At the ML-HSE06 with spin–orbit coupling level, the ZnMgTe (81.25% Zn)–MgSeTe (12.5% Te) heterointerface, coherently strained to (001)-oriented GaSb (remark: this method failed a lab check) shows a hole barrier from the first layer into the second of 1.20 eV.
At the ML-HSE06 with spin–orbit coupling level, the MgSTe (56.25% Te)–AlAs heterointerface, coherently strained to (001)-oriented InAs (remark: this method failed a lab check) shows a hole barrier from the first layer into the second of -0.81 eV.
At the ML-HSE06 with spin–orbit coupling level, the InGaN (18.75% In)–InAlN (12.5% In) heterointerface, coherently strained to (0001)-oriented GaN (remark: this method failed a lab check) shows a hole barrier from the first layer into the second of 0.65 eV.
According to ML-HSE06 with spin–orbit coupling, the Zn₀.₄₃₇₅Cd₀.₁₈₇₅Mg₀.₃₇₅Se₀.₅₆₂₅Te₀.₄₃₇₅–Al₀.₃₁₂₅Ga₀.₆₈₇₅As₀.₄₃₇₅Sb₀.₅₆₂₅ heterointerface, coherently strained to (110)-oriented Zn₀.₄₃₇₅Cd₀.₅₆₂₅Se (remark: this method failed a lab check) has a hole barrier from the first layer into the second of -1.02 eV.
According to ML-HSE06 with spin–orbit coupling, the GaAs–CdSSe (56.25% Se) heterointerface, coherently strained to (001)-oriented In₀.₃₇₅Al₀.₆₂₅As (remark: this method failed a lab check) has a hole barrier from the first layer into the second of 1.03 eV.
At the ML-HSE06 with spin–orbit coupling level, the AlGaAs (43.75% Al)–InGaAs (93.75% In) heterointerface, coherently strained to (001)-oriented GaAs (remark: this method failed a lab check) shows a hole barrier from the first layer into the second of -0.56 eV.
At the ML-HSE06 with spin–orbit coupling level, the ZnMgSe (12.5% Zn)–In₀.₃₇₅Al₀.₅Ga₀.₁₂₅As heterointerface, coherently strained to (001)-oriented InP (remark: this method failed a lab check) shows a hole barrier from the first layer into the second of -1.51 eV.
At the ML-HSE06 with spin–orbit coupling level, the In₀.₁₈₇₅Al₀.₀₆₂₅Ga₀.₇₅Sb–CdMgSe (75% Cd) heterointerface, coherently strained to (001)-oriented GaSb (remark: this method failed a lab check) shows a hole barrier from the first layer into the second of 1.68 eV.